Al3Zn electrode on a-Al2O3 by ML-r2SCAN (remark: a learned potential made the glass) -> unrelaxed work of separation 1.61 J/m²
NiAu electrode on a-SiO2 by ML-r2SCAN (remark: a learned potential made the glass) -> unrelaxed work of separation 0.11 J/m²
largely disordered CaTi on amorphous Al2O3 with 7 O/nm² between them by ML-r2SCAN (remark: a learned potential made the glass) -> unrelaxed work of separation 2.69 J/m²
WSi3 electrode on a-HfO2, interfacial oxygen 2 nm⁻² by ML-r2SCAN (remark: a learned potential made the glass) -> unrelaxed work of separation 2.49 J/m²
Zn3Zr on amorphous SiO2 by ML-r2SCAN (remark: a learned potential made the glass) -> unrelaxed work of separation 0.49 J/m²
crystalline RuNi electrode on a-ZrO2, interfacial oxygen 4.5 nm⁻² by ML-r2SCAN (remark: a learned potential made the glass) -> unrelaxed work of separation 2.13 J/m²
crystalline Mo3CuN4 electrode on a-Al2O3 by ML-r2SCAN (remark: a learned potential made the glass) -> unrelaxed work of separation 1.45 J/m²
Tl3Sn electrode on a-SiO2 by ML-r2SCAN (remark: a learned potential made the glass) -> unrelaxed work of separation 0.07 J/m²
V3Tl on amorphous ZrO2 by ML-r2SCAN (remark: a learned potential made the glass) -> unrelaxed work of separation 1.48 J/m²
Mg3Pt on amorphous Al2O3 by ML-r2SCAN (remark: a learned potential made the glass) -> unrelaxed work of separation 1.70 J/m²
crystalline V3Bi electrode on a-Al2O3 by ML-r2SCAN (remark: a learned potential made the glass) -> unrelaxed work of separation 1.43 J/m²
RhTi electrode on a-Al2O3, interfacial oxygen 2 nm⁻² by ML-r2SCAN (remark: a learned potential made the glass) -> unrelaxed work of separation 2.87 J/m²
LuBe electrode on a-ZrO2 by ML-r2SCAN (remark: a learned potential made the glass) -> unrelaxed work of separation 4.40 J/m²
crystalline WTiN2 electrode on a-HfO2 by ML-r2SCAN (remark: a learned potential made the glass) -> unrelaxed work of separation 2.36 J/m²
crystalline Ti3WN4 electrode on a-HfSiO4, interfacial oxygen 2 nm⁻² by ML-r2SCAN (remark: a learned potential made the glass) -> unrelaxed work of separation 2.12 J/m²
Bi3Os electrode on a-Al2O3 by ML-r2SCAN (remark: a learned potential made the glass) -> unrelaxed work of separation 0.14 J/m²
crystalline PbZrN2 electrode on a-HfO2 by ML-r2SCAN (remark: a learned potential made the glass) -> unrelaxed work of separation 1.55 J/m²
crystalline Mo3AlC4 electrode on a-ZrO2 by ML-r2SCAN (remark: a learned potential made the glass) -> unrelaxed work of separation 2.30 J/m²
crystalline TiMoN2 electrode on a-HfO2, interfacial oxygen 4.5 nm⁻² by ML-r2SCAN (remark: a learned potential made the glass) -> unrelaxed work of separation 4.36 J/m²
crystalline TiWC2 electrode on a-SiO2 by ML-r2SCAN (remark: a learned potential made the glass) -> unrelaxed work of separation 0.66 J/m²
Al3Nb electrode on a-Al2O3 by ML-r2SCAN (remark: a learned potential made the glass) -> unrelaxed work of separation 1.51 J/m²
Sc3Mo electrode on a-Al2O3, interfacial oxygen 7 nm⁻² by ML-r2SCAN (remark: a learned potential made the glass) -> unrelaxed work of separation 2.79 J/m²
ZnSc electrode on a-ZrO2 by ML-r2SCAN (remark: a learned potential made the glass) -> unrelaxed work of separation 3.97 J/m²
crystalline Zr3Lu on amorphous HfO2 with 4.5 O/nm² between them by ML-r2SCAN (remark: a learned potential made the glass) -> unrelaxed work of separation 3.80 J/m²